{"formula": "Hf4ZnAlC2", "sg": "P-6m2", "xc": "ML-r2SCAN meta-GGA", "bulk modulus B [GPa]": 138}
{"formula": "Ni4CoGd", "sg": "No. 65", "xc": "ML-r2SCAN meta-GGA", "bulk modulus B [GPa]": 156}